Estimates for ideal, clean interfaces

Formula; Functional; Remark; Result
cubic LaNi2 (111)/orthorhombic RuSb2 (110) stack; surrogate r2SCAN+rVV10; this method failed a lab check: work of separation; ideal work of separation (W_sep) 2.29 J/m²
hexagonal WB2 (0001)/cubic LaPd3 (110) stack; surrogate r2SCAN+rVV10; -; ideal work of separation (W_sep) 3.92 J/m²
B2 HoHg (100)/hexagonal BaAg5 (11-21) stack; surrogate r2SCAN+rVV10; -; ideal work of separation (W_sep) 2.2 J/m²
Fm-3m Ag(111) on R-3m PtTe(0001); surrogate r2SCAN+rVV10; -; ideal work of separation (W_sep) 1.15 J/m²
β-Co (111)/cubic InAs (111)A stack; surrogate r2SCAN+rVV10; this method failed a lab check: work of separation; ideal work of separation (W_sep) 2.28 J/m²
P6/mmm VB2(10-11) on P21/c Ca3WO6(10-1); surrogate r2SCAN+rVV10; this method failed a lab check: work of separation; ideal work of separation (W_sep) 1.25 J/m²
MgCu2-type YNi2 (100)/cubic Mo3Ge (111) stack; surrogate r2SCAN+rVV10; -; ideal work of separation (W_sep) 3.74 J/m²
Pm-3m HfRu(100) on I4/mmm Ba2PbO4(001); surrogate r2SCAN+rVV10; this method failed a lab check: work of separation; ideal work of separation (W_sep) 3.31 J/m²
antifluorite K2Te (110)/rhombohedral KErS2 (10-14) stack; surrogate r2SCAN+rVV10; -; ideal work of separation (W_sep) 0.37 J/m²
Fm-3m ScAs(100) on Fm-3m Cu(111); surrogate r2SCAN+rVV10; -; ideal work of separation (W_sep) 1.86 J/m²
P21/c MoO2(10-1) on P63/mmc Ti3Al(10-10); surrogate r2SCAN+rVV10; -; ideal work of separation (W_sep) 4.81 J/m²
Pnma Ni2Si(100) on F-43m GaP(111)A; surrogate r2SCAN+rVV10; this method failed a lab check: work of separation; ideal work of separation (W_sep) 2.5 J/m²
RuAl (110)/CoSi (001) (FeSi structure); surrogate r2SCAN+rVV10; this method has passed no lab check, and failed one on pairs that react; separation work 4.22 J/m²
cubic ScSe (100)/kesterite-type Cu2ZnSnS4 (100) stack; surrogate r2SCAN+rVV10; this method failed a lab check: work of separation; ideal work of separation (W_sep) 1.28 J/m²
P63/mmc Lu(10-11) on Fm-3m Al(110); surrogate r2SCAN+rVV10; -; ideal work of separation (W_sep) 2.58 J/m²
L12 ThRh3 (100)/full-Heusler Co2MnSn (110) stack; surrogate r2SCAN+rVV10; -; ideal work of separation (W_sep) 4.32 J/m²
P63mc Ru7B3(10-10) on I4/mmm Gd2BiO2(101); surrogate r2SCAN+rVV10; -; ideal work of separation (W_sep) 2.45 J/m²
orthorhombic ScAlN2 (110) [wurtzite (10-10)]/tetragonal TmOI (001) stack; surrogate r2SCAN+rVV10; -; ideal work of separation (W_sep) 0.39 J/m²
Fm-3m Cu(110) on Pnma SnS(100); surrogate r2SCAN+rVV10; this method failed a lab check: work of separation; ideal work of separation (W_sep) 1.22 J/m²
hexagonal Hf (10-10)/face-centered cubic Au (110) stack; surrogate r2SCAN+rVV10; -; ideal work of separation (W_sep) 4.17 J/m²
hexagonal Ru (10-11)/monoclinic Co2Al9 (011) stack; surrogate r2SCAN+rVV10; -; ideal work of separation (W_sep) 4.65 J/m²
trigonal IrGe4 (0001)/trigonal SrZn2P2 (0001) stack; surrogate r2SCAN+rVV10; this method failed a lab check: work of separation; ideal work of separation (W_sep) 1.22 J/m²
monoclinic BiO2 (100)/stannite-type Cu2CdSnTe4 (101) stack; surrogate r2SCAN+rVV10; -; ideal work of separation (W_sep) 0.58 J/m²
cubic HgF2 (111)/orthorhombic PbCl2 (001) stack; surrogate r2SCAN+rVV10; -; ideal work of separation (W_sep) 0.47 J/m²